These calculated values have been blurred a little, so none is exact

1. α-aluminum(III) oxide, fluorine at the oxygen position neighboring an aluminum vacancy: approximate hybrid DFT (HSE06) Ec − ε(-1/-2) 5.9 eV
2. o-hafnium(IV) oxide [Pca2_1, orthorhombic], titanium at the hafnium position neighboring a hafnium vacancy: approximate hybrid DFT (HSE06) (remark: Ti_Hf–v_Hf(+2) can rearrange into a lower defect; the host may rearrange around Ti_Hf–v_Hf(+2); the host may rearrange around Ti_Hf–v_Hf(0); Ti_Hf–v_Hf can rearrange into a lower defect) ε(+2/0) − Ev 0.28 eV